Neural-network predictions

ML-DFT-r2SCAN predicts that ScTiRhIr (space group No. 216) has a reflectance at the dip minimum of 38.9 %.

ML-DFT-r2SCAN gives Zr$_{5}$Ga$_{2}$Sb$_{2}$ (space group No. 64) a reflectance at the dip minimum of 39.6 %.

ML-DFT-r2SCAN gives La$_{2}$CoZn$_{16}$ (space group No. 160) a reflectance at the dip minimum of 61.2 %.

ML-DFT-r2SCAN predicts that Yb$_{2}$Ni$_{12}$P$_{7}$ (space group No. 174) has a reflectance at the dip minimum of 37.7 %.

ML-r²SCAN+rVV10 gives Sr2CaInO (space group P4/mmm) a reflectance at the dip minimum of 29.7 %.

ML-DFT-r2SCAN gives Ta$_{8}$CAs$_{3}$S$_{3}$ (space group No. 166) a reflectance at the dip minimum of 46.0 %.

ML-DFT-r2SCAN gives HfAsS (space group No. 12) a reflectance at the dip minimum of 35.8 %.

ML-DFT-r2SCAN predicts that Hf$_{2}$ZnAl (space group No. 38) has a reflectance at the dip minimum of 37.8 %.

ML-DFT-r2SCAN predicts that CuPtGe (space group No. 216) has a reflectance at the dip minimum of 31.1 %.

ML-DFT-r2SCAN predicts that V$_{3}$Fe$_{3}$Ru (space group No. 11) has a reflectance at the dip minimum of 54.7 %.

ML-DFT-r2SCAN gives Ba3Ni2In4 (space group C2/m) a reflectance at the dip minimum of 43.0 %.

ML-DFT-r2SCAN gives Cu3Ag2Al2 (space group C2/m) a reflectance at the dip minimum of 53.8 %.

ML-DFT-r2SCAN predicts that TiRhNiGa (space group F-43m) has a reflectance at the dip minimum of 43.6 %.

ML-DFT-r2SCAN gives V2S3 (space group P-31c) a reflectance at the dip minimum of 29.5 %.

ML-r²SCAN+rVV10 gives Rb$_{2}$Tl$_{2}$Te$_{2}$N (space group No. 12) a reflectance at the dip minimum of 23.7 %.

ML-DFT-r2SCAN gives ScPd$_{4}$Au (space group No. 216) a reflectance at the dip minimum of 55.2 %.